Surrogate-model predictions for possibly hypothetical materials

La2Co2Ca2N (#12) was studied in ML-r2SCAN meta-GGA, where its plasma frequency equals 1.81 eV.

Within ML-r2SCAN meta-GGA, YMgPt4Si2 (Amm2) is found to have a plasma frequency of 4.00 eV.

HfSc3Al3Ni (P2/c) was studied in ML-r2SCAN meta-GGA, where its plasma frequency equals 2.47 eV.

Within ML-r2SCAN meta-GGA, ErLa2Zn9 (#166) is found to have a plasma frequency of 3.93 eV.

Within ML-r2SCAN meta-GGA, Hf4Al3V8Ga3Ir3C3 (#139) is found to have a plasma frequency of 1.90 eV.

Within ML-r2SCAN meta-GGA, Ag7SbPt2Au5 (#25) is found to have a plasma frequency of 5.43 eV.

Within ML-r2SCAN meta-GGA, Zr3Co4B4N3 (#139) is found to have a plasma frequency of 3.14 eV.

Within ML-r2SCAN meta-GGA, In5GaBi (P4/mmm) is found to have a plasma frequency of 7.45 eV.

Within ML-r2SCAN meta-GGA, Os2Ni3Ir5 (#12) is found to have a plasma frequency of 4.04 eV.

CaCoSi2 (#57) was studied in ML-r2SCAN meta-GGA, where its plasma frequency equals 3.26 eV.

GdMo2Al4 (#139) was studied in ML-r2SCAN meta-GGA, where its plasma frequency equals 3.54 eV.

Fe2CoMn (#225) was studied in ML-r2SCAN meta-GGA, where its plasma frequency equals 5.53 eV.

Within ML-r2SCAN meta-GGA, Pu2Sc2In3Se (#2) is found to have a plasma frequency of 1.63 eV.

Al3V2GaCo4Ni6 (#148) was studied in ML-r2SCAN meta-GGA, where its plasma frequency equals 2.26 eV.

Within ML-r2SCAN meta-GGA, Ca4La3Ga15Ag2 (P4mm) is found to have a plasma frequency of 3.19 eV.

TaNb5Ni3Ru (#8) was studied in ML-r2SCAN meta-GGA, where its plasma frequency equals 3.23 eV.

Within ML-r2SCAN meta-GGA, Sc3Ni2ZnIn3 (#189) is found to have a plasma frequency of 3.52 eV.

Sn4Cu (#87) was studied in ML-r2SCAN meta-GGA, where its plasma frequency equals 8.47 eV.

Co4GaGe5 (#164) was studied in ML-r2SCAN meta-GGA, where its plasma frequency equals 4.08 eV.

PdAu3Zn8 (P1) was studied in ML-r2SCAN meta-GGA, where its plasma frequency equals 6.05 eV.

Within ML-r2SCAN meta-GGA, ScTi2Ni4Ge2Sn2 (#71) is found to have a plasma frequency of 2.13 eV.

Ba2In5Al (#55) was studied in ML-r2SCAN meta-GGA, where its plasma frequency equals 3.81 eV.

Ca12Sb3Te4As9 (#123) was studied in ML-r²SCAN+rVV10, from the Fermi surface, where its mean plasma frequency equals 3.35 eV.

Within ML-r2SCAN meta-GGA, Ti5ZnGa4 (#23) is found to have a plasma frequency of 3.07 eV.